Surrogate-model predictions for known or invented materials (not first-principles results).

[ML-r²SCAN+U] Mg3BeCr8F48 in P-1 (remark: without LO-TO splitting): highest Γ-point phonon frequency = 838 cm⁻¹
[ML-DFT (r2SCAN)] YZrSbO6 in P-31c, (10-11) surface: γ_surf = 1.22 J m-2
[an ML model of a learned potential] amorphous Ga32Si27S41: ρ = 3.19 g/cm^3
[ML-r²SCAN and r²SCAN+rVV10] SrYbI4 in P2/m: electronic contribution to the dielectric constant = 3.72
[ML-r²SCAN+rVV10] Rb2Na2TaBeP9 in P4/nnc: bulk elastic modulus = 24.7 GPa
[ML-RPBE] Mg8Ag2Sn in C2/m, (20-1) surface: DFT-RPBE adsorption energy E_ads of H = -0.04 eV
[ML-hybrid DFT (HSE06)] V3OF11 in P-1: predicted band-gap energy = 3.40 eV
[an ML model of a dielectric-dependent hybrid + spin-orbit coupling] BiSc0.75Al0.25O3/NaSbO3 heterojunction grown on NdScO3(001) (remark: this method failed a lab check): Ec(NaSbO3) - Ec(BiAl0.25Sc0.75O3) = -1.82 eV
[ML-RPBE] MgMn2Al in Fm-3m, (111) surface: OOH adsorption energy (RPBE) = 2.27 eV
[ML-r²SCAN+rVV10] BiInO3(010) on top of trigonal La2O3(0001) (remark: this method failed a lab check): W_sep = 1.53 J m-2
[ML-r²SCAN+rVV10] CsMgSb in P4/nmm, calculated at 300 K: isotopically pure lattice thermal conductivity = 2.64 W/mK
[ML-hybrid DFT (HSE06)] Sr3Mg3As3O14 in C2/c: me* = 6.7 m0
[an ML model of the study of a defect (r²SCAN+rVV10, against HSE06's band edges)] skutterudite iridium triantimonide, H interstitial defect (H_i) (remark: further charges may be stable): defect formation energy (DFE) with EF at the center of the band gap, under defect-favoring growth conditions = 1.39 eV
[ML-hybrid DFT (HSE06)] ZnYbAlO4 in Cmcm, Yb antisite on the Zn site (YbZn) (remark: further charges may be stable): E(+/0) - E_VBM = 3.03 eV
[ML-r²SCAN+rVV10] amorphous C65Si16N12H7 at 2.856 g/cm³ (remark: a learned potential made the glass): Young's modulus E = 336 GPa
[ML-DFT (r2SCAN)] Y2FeCuC in P4/mmm, Fe and Cu on each other's sites, charge: 0: close anti-site pair energy = 1.53 eV
[ML-r²SCAN with HSE06 band edges] Zr2Si in contact with 3C-SiC(001) (remark: this method failed a lab check): Schottky barrier to the conduction band = 0.46 eV
[ML-HSE06 + spin-orbit coupling] GaSb0.6875As0.3125/Hg0.25Cd0.3125Mg0.4375Se heterojunction grown on ZnTe(110) (remark: this method failed a lab check): Ec(Hg0.25Cd0.3125Mg0.4375Se) - Ec(GaAs0.3125Sb0.6875) = -0.17 eV
[ML-r²SCAN+rVV10] hexagonal GaN(10-10) on top of K3As(0001) (remark: this method failed a lab check): W_sep = 0.88 J m-2
[ML-r²SCAN+rVV10 with HSE06 band edges] AuCl(001) (P42/ncm) covered by Cu2WS4(001): Ev(Cu2WS4) - Ev(AuCl) = -0.37 eV
[ML-DFT (r2SCAN)] MgGeN2 in Fd-3m: bulk elastic modulus = 218 GPa
[ML-DFT (r2SCAN)] Sr2Mg3CrF12 in C2/m: me* = 10.8 m0
[ML-r²SCAN+rVV10] amorphous Hf-Sc-Al-P-O-N (cation ratio Hf:Sc:Al:P = 39:32:23:6, N/(N+O) = 0.22) (remark: a learned potential made the glass): formation energy per atom = -3.12 eV per atom
[ML-r²SCAN+rVV10 with HSE06 band edges] rock salt-structured KBr(110)–V(110) interface: Schottky barrier to the conduction band = 1.06 eV